Surrogate-model predictions

crystal  method  remark  work of separation [J/m²]
LaAlO3(01-12) (R-3c) covered by Cu2ZnSnS4(100) (I-4)  ML-predicted r2SCAN+rVV10  -  1.09
C(111) (Fd-3m) covered by Ca(110) (Fm-3m)  ML-predicted r2SCAN+rVV10  this method failed a lab check: work of separation  3.11
Si(100) (Fd-3m) covered by Cu2ZnGeTe4(001) (I-4)  ML-predicted r2SCAN+rVV10  -  1.47
RbI(100) (Fm-3m) covered by ZnS(100) (F-43m)  ML-predicted r2SCAN+rVV10  -  0.55